Estimates, from a fitted model

Columns: ML-estimated thermal expansion coefficient [×10⁻⁶ K⁻¹]; ML-estimated thermal conductivity k [W/mK]
SrO<sub>13</sub> = 27.5 1.2
Ni0.6O2Rb0.94Sb0.4 = 19.2 2.3
KCrTe<sub>2</sub> = 17.7 1.9
Mg<sub>0.89</sub>Fe<sub>0.11</sub>O = 11.2 8
Pnma Ag3C = 16.6 19
Ga<sub>1.777</sub>In<sub>0.2</sub>Fe<sub>0.028</sub>Ge<sub>0.995</sub>O<sub>5</sub> = 4.9 4.7
Co1.4MnFe0.6O4 = 10.7 4.7
ErAl<sub>13</sub> (No. 226) = 16.9 44
Ir<sub>0.1</sub>Rh<sub>0.9</sub> = 8.3 130
K<sub>2</sub>Na<sub>2</sub>IrO<sub>4</sub> = 22.9 2.1
NdGaN<sub>2</sub> = 8.4 5.8
Sr<sub>0.86</sub>Co<sub>0.14</sub>Ga<sub>2</sub>Si<sub>2</sub>O<sub>8</sub> = 5.7 2.4
TiC<sub>0.21</sub>N<sub>0.79</sub> = 9.1 50
Eu<sub>3</sub>Cr<sub>2</sub>(SiO<sub>4</sub>)<sub>3</sub> (No. 230) = 6.4 4.4
Y2Sn2Te7 = 13.8 0.76
B13Zr2 = 5.3 45
V<sub>5</sub>GeB<sub>2</sub> = 8.6 29
CoB4 = 7.7 34
Y<sub>2.9</sub>Sr<sub>0.1</sub>AlO<sub>6</sub> = 9.1 4.1
ordered Rb<sub>1.5</sub>Na<sub>0.5</sub>MoSe<sub>4</sub> = 32.0 0.8
KTa<sub>0.51</sub>V<sub>0.49</sub>O<sub>3</sub> (No. 221) = 8.9 7.5
Ta<sub>0.7</sub>W<sub>0.3</sub>C = 6.7 32
Ca<sub>0.3</sub>Co<sub>4</sub>Sb<sub>11.52</sub>P<sub>0.48</sub> = 10.7 5.0
PtIn (No. 62) = 11.4 36